ML estimates for real and hypothetical materials (not calculations)

compound	space group	system	method	result
tetragonal Au4 Bi1 Ge3 Hf2	P-4m2	-	ML-r2SCAN	V/N 20.2 A^3/atom
rhombohedral Tl2Se (thallous selenide)	R-3m	-	ML-r²SCAN+rVV10	cohesive energy with SOC 2.40 eV/atom
Hf6MoSn	Ccc2	-	ML-r2SCAN	elastic modulus c66 51.8 GPa
trigonal Ge2 Ni40 Sb10 Ti3	P3m1	-	ML-r2SCAN	bandwidth of hyperbolic dispersion 0.000 eV
Hf15Ti15Fe2C16N16	Im-3m	-	ML-r2SCAN	R at λ = 450 nm 35.9 %
film of Pm-3m AuZn(110) on Pnma ScAlO3(100)	-	-	ML-r²SCAN+rVV10	shortest interatomic distance across the interface 1.96 Å
RbGaO2	Pbca	-	ML-r2SCAN	specific heat capacity at constant volume cV (T = 298 K) 0.437 J/(g K)
rhombohedral AlF3 (aluminum trifluoride)	R-3c	absolute temperature 300 K	ML-r2SCAN	anharmonic phonon linewidth as a percentage of phonon frequency (weighted by heat capacity) 1.09
orthorhombic Fe1 Ge2 Ta1	Pbam	-	ML-r2SCAN	largest atomic magnetic moment 2.24 μ_B
orthorhombic Br4 H12 Li3 N4 Na1	Cmc21	-	ML-r²SCAN+rVV10	DOS effective mass m*_DOS (holes) 6.1 m₀
orthorhombic Ga4 Ni1 Pd1 Sc2	Amm2	-	ML-r2SCAN	optical absorption per unit volume of a small spherical particle in water between 400 and 700 nm 15.6 μm²/μm³
tetragonal In1 La2 Sn4 Ti3	P-4m2	-	ML-r2SCAN	luminous transmittance of a 10 nm thick film 25.0 %